Machine-learned estimates follow: all values approximate what the named method would give, and none is a calculation or measurement. Some random noise has been added.

At the estimated HSE06 hybrid DFT level, the association energy (neutral defects, energy released on pairing) for a complex of As on a lattice site and Re on a lattice site in Si is 1.6 eV.
For the defect in Ge (germanium) made by adding the Cu_i defect to the vacancy-centred Sn2V cluster, we find the estimated HSE06 hybrid DFT sequential binding energy (energy with which the preformed neutral cluster holds one further neutral interstitial) to be 2.6 eV.
For a complex of a nickel-for-silicon substitution and a hydrogen-for-silicon substitution in zinc-blende SiGe (F-43m, alloy in an ordered configuration), the estimated HSE06 hybrid DFT binding energy (positive if they attract) (between neutral defects) is 0.4 eV.
In the estimated HSE06 hybrid DFT description of a nearest-neighbor Cr_i–W_i pair in zinc-blende SiGe (ordered mixed crystal), the binding energy (positive if they attract) (between neutral defects) is about 0.7 eV.
Here the incremental binding energy (separate cluster and interstitial minus the combined complex, all neutral) for a vacancy decorated with three Sb on adjacent substitutional sites in diamond cubic Si (Fd-3m) with an interstitial cobalt atom attached is given by estimated HSE06 hybrid DFT as 2.4 eV.
Applied to the Se-Al pair (Se_Ge–Al_Ge) in zincblende Si0.5Ge0.5 (F-43m, long-range-ordered alloy), estimated HSE06 hybrid DFT gives the binding energy E_b (energy released on pairing) for neutral defects as about 1.19 eV.
Checked the estimated HSE06 hybrid DFT neutral-interstitial binding energy for the Ag_i defect held at the ZnV complex in diamond cubic Si and got 4.19 eV.
For a system consisting of Mg on Si's site next to interstitial Ti in diamond cubic Si (Fd-3m), the estimated HSE06 hybrid DFT binding energy for neutral pair from neutral constituents (> 0 is attractive) is 2.3 eV.
Estimated binding energy Eb for neutral defects (positive = bound) for vanadium substituting for Si neighboring F substituting for Ge in zinc blende SiGe (ordered alloy structure) (estimated HSE06 hybrid DFT): about 1.91 eV.
The estimated HSE06 hybrid DFT binding energy (positive if they attract) (between neutral defects) for the aluminum-titanium pair (Al$_{\mathrm{i}}$–Ti$_{\mathrm{Ge}}$) in diamond-cubic germanium is about 1.46 eV.
For the binding energy of the added interstitial for one palladium atom in an interstitial position added to a monovacancy with four B substituted in its first shell in diamond-cubic Ge (Fd-3m) (remark: all defects neutral), the estimated HSE06 hybrid DFT value is about 2.99 eV.
The table lists the estimated HSE06 hybrid DFT interstitial-to-cluster binding energy for the defect in diamond-cubic Ge (Fd-3m) made by adding an extra ruthenium atom between lattice sites to the dopant-decorated vacancy B4V (remark: all defects neutral) as about 3.9 eV.
